Approximate values: calculated results with some random noise added.

According to approximate r2SCAN, the upper-bound estimate of the three-dimensional migration energy barrier for Ar migration by the interstitial mechanism in SiC (P63mc, 4H, charge 0) (remark: At the highest saddle the closed shell isn't the lowest electronic state) equals about 3.17 eV.
Q: What is the approximate r2SCAN shift of ΔEv and ΔEc (Si − Si0.75Ge0.25) for Sn substituting for Ge or Si at the Si/Si0.75Ge0.25(001) interface (incorporated dose: 0.41x10^14 at/cm2) (remark: the alloy is an ordered stand-in)? A: 0.01 eV.
This section concerns the (La_Zr–F_O) defect complex in ZrHfO4 (Pc, #7, modeled as an ordered alloy), whose binding energy Eb for neutral defects (isolated defects minus complex) in approximate HSE06 is 4.97 eV.
Our approximate r2SCAN estimate of the segregation energy per defect for the Ru (10-13) grain boundary with O at interstitial site 1 is -1.0 eV.
The ΔE_seg (GaAs bulk → interface) obtained with approximate r2SCAN for a substitutional B impurity (Al or Ga site) at the AlAs/GaAs(001) interface (incorporated dose: 1.56x10^14 at/cm2) is about 0.0 eV.
Evaluating the partitioning energy (bulk In0.5Al0.5As minus bulk In0.5Ga0.5As) for tin incorporated on aluminum, gallium or indium sites at the interface between In0.5Al0.5As and the In0.5Ga0.5As(001) substrate (incorporated dose: 1.44x10^14 at/cm2) with approximate HSE06 gives about 0.1 eV.
Going by approximate r2SCAN, the energy of the highest-lying transition state in which the impurity atom moves for V_Ir-mediated Ga_Ir diffusion in fcc Ir (Fm-3m, #225) should be about 0.34 eV.
